compound & space group & method & largest spin moment within a sphere [μB] \\
\hline
K$_{2}$MnO$_{4}$Se$_{4}$Sn$_{3}$ & P1 & ML-r2SCAN+U & 4.2 \\
RbCrP2O7 & P21/c & ML-r2SCAN+U & 2.4 \\
Ir$_{2}$MgPt$_{3}$ & P4/mmm & ML-DFT-r2SCAN & 0.4 \\
NiTc$_{2}$Ti & P4/mmm & ML-DFT-r2SCAN & 0.5 \\
AgBiCu & F$\bar{4}$3m & ML-r2SCAN+rVV10 & 0.4 \\
Ag$_{4}$EuIn$_{8}$ & I4/mmm & ML-DFT-r2SCAN & 6.9 \\
Am$_{6}$FeNb$_{3}$O$_{18}$ & P1 & ML-r2SCAN+U & 5.3 \\
AuSb$_{2}$U & P4/nmm & ML-DFT-r2SCAN & 2.6 \\
Co$_{5}$MnPd$_{6}$ & Cmmm & ML-DFT-r2SCAN & 3.9 \\
N$_{5}$RhV$_{6}$W & R$\bar{3}$m & ML-DFT-r2SCAN & 0.6 \\
Mn$_{2}$RuSnTi & P4/mbm & ML-DFT-r2SCAN & 3.6 \\
Cr$_{2}$Pd$_{9}$Zr & P4/mmm & ML-DFT-r2SCAN & 3.5 \\
Cu$_{4}$Ga$_{2}$V$_{3}$ & P$\bar{3}$m1 & ML-DFT-r2SCAN & 1.5 \\
Mn$_{3}$Nb$_{2}$Ru & P6$_{3}$/mmc & ML-DFT-r2SCAN & 2.9 \\
Pd$_{4}$FeNb & C2/m & ML-DFT-r2SCAN & 3.1 \\
Al$_{15}$Cu$_{8}$MnO$_{32}$ & C2/m & ML-r2SCAN+U & 3.1 \\
LiFeBrCl3 & P1 & ML-r2SCAN+U+rVV10 & 3.9 \\
Ca3FeTa3N8 & R-3m & ML-DFT-r2SCAN & 3.4 \\
Al$_{5}$Co$_{6}$V & C2/m & ML-DFT-r2SCAN & 0.9 \\
CsF$_{6}$Pu & P$\bar{3}$1c & ML-r2SCAN+U & 2.7 \\
Al$_{3}$BaCu$_{2}$ & Cmcm & ML-DFT-r2SCAN & 0.2 \\
AgCu$_{2}$F$_{8}$In & I422 & ML-r2SCAN+U & 0.8 \\
ClGaMnN$_{5}$Ta$_{3}$ & P$\bar{3}$m1 & ML-DFT-r2SCAN & 3.9 \\
FeNb$_{2}$O$_{9}$Sr$_{3}$ & P$\bar{1}$ & ML-r2SCAN+U & 3.5 \\